Surrogate-model predictions

formula	symmetry	case	functional	result
wurtzite AlN	-	gallium dopant on an aluminum site neighboring an arsenic dopant on a nitrogen site	ML-HSE06	pairing energy (positive = bound) for (As_N-Ga_Al)³⁺ formed from As_N³⁺ + Ga_Al⁰ 0.4 eV
ZB InP	-	antisite phosphorus on the indium sublattice neighboring a chlorine dopant on a phosphorus site	ML-predicted HSE06	pairing energy (positive = bound) for EF at the VBM -0.66 eV
rutile TiO2	P42/mnm	Mo on Ti's site next to interstitial Ni	ML-predicted HSE06	pairing energy (positive = bound) for (Mo_Ti-Niᵢ)⁴⁺ formed from Mo_Ti²⁺ + Niᵢ²⁺ -0.14 eV
CuAu-I ordered InGaAs₂	-	chromium at an interstitial site neighboring a rhenium dopant on a gallium site, an ordered alloy	estimated HSE06	pairing energy (positive = bound) for EF at the VBM -0.09 eV